Rough figures, taken from calculations and perturbed at random.

The approximate r2SCAN work of separation W_sep without relaxation for an Ag3Mo gate on amorphous ZrO2 (remark: a learned potential made the glass) is 1.03 J/m².
For crystalline Mo3Pt on amorphous HfO2 with 4.5 O/nm² between them (remark: a learned potential made the glass), we find the approximate r2SCAN work of separation W_sep without relaxation to be 2.85 J/m².
Our approximate r2SCAN+rVV10 estimate of the ideal work of separation (unrelaxed) for the WSi2(110)/1L-HfSe2 junction is about 0.9 J/m².
Note that the approximate r2SCAN+rVV10 ideal work of separation (unrelaxed) for the Nb(110)/1L-MoSi2N4 junction is about 0.7 J/m².
The approximate r2SCAN+rVV10 data give the ideal work of separation (unrelaxed) for the Re(0001)/1L-WSe2 junction as about 1.11 J/m².
